Estimates, from a fitted model

Columns: ML-estimated microhardness [GPa]; ML-estimated highest phonon frequency ω_max [meV]; ML-estimated bulk modulus [GPa]
GeB6 = 22.3 149 126
CeSi3 = 4.53 47.5 93
Hg(AlZn)2 = 3.06 33.4 74
Sc2Ir4Pd2Si = 8.7 46.0 224
Sc0.33Nb0.67Fe2 = 10.9 43.3 187
Ge4Co [P63/mmc] = 5.1 33.4 108
Ni23C6 = 6.2 86.1 210
VHfTaNbNiN5 = 15.8 85.9 272